Estimates for ideal, clean interfaces

orthorhombic CoGe$_2$(110) with a cubic Al(100) overlayer by ML-estimated r2SCAN+rVV10 -> work of separation 2.74 J/m^2
cubic PtAl(100) with a rhombohedral PtTe(0001) overlayer by ML-estimated r2SCAN+rVV10 -> work of separation 1.25 J/m^2
P63/mcm Hf5Ge3(10-11) on Fm-3m Pb(111) by ML-estimated r2SCAN+rVV10 -> work of separation 2 J/m^2
CuPd(110) on a S-terminated Ti$_2$SC(0001) substrate by ML-estimated r2SCAN+rVV10 (remark: this method has passed no lab check, and failed one on pairs that react) -> work of separation 1.92 J/m^2
C2/c ZrMo2O8(001) on Pnma PrScO3(100) by ML-estimated r2SCAN+rVV10 -> work of separation 1.49 J/m^2
CuPd(110) on a Mo-terminated Mo$_3$Si(001) substrate by ML-estimated r2SCAN+rVV10 (remark: this method has passed no lab check, and failed one on pairs that react) -> work of separation 3.68 J/m^2
rhombohedral Bi(0001) with a cubic VRh$_3$(100) overlayer by ML-estimated r2SCAN+rVV10 -> work of separation 2.45 J/m^2
tetragonal Fe$_2$B(001) with a W(100) (Pm$\bar{3}$n) overlayer by ML-estimated r2SCAN+rVV10 -> work of separation 6.15 J/m^2
orthorhombic FeSe$_2$(001) with a cubic Fe(110) overlayer by ML-estimated r2SCAN+rVV10 (remark: this method failed a lab check: work of separation) -> work of separation 2.83 J/m^2
cubic YMg(111) with a monoclinic MoTe$_2$(001) overlayer by ML-estimated r2SCAN+rVV10 -> work of separation 1.55 J/m^2
NiAl(110) on a LiCl(110) substrate by ML-estimated r2SCAN+rVV10 (remark: this method failed a lab check: a work of adhesion's change between two substrates) -> work of separation 0.36 J/m^2
Al(001) on Si-ended Ti3SiC2(0001) (312 MAX structure) by ML-estimated r2SCAN+rVV10 (remark: this method has passed no lab check, and failed one on pairs that react) -> work of separation 2.26 J/m^2